ML-DFT (r2SCAN) predicts that tetragonal KAu<sub>3</sub>GeS<sub>4</sub> (space group I-4c2) has an electronic permittivity of 5.76.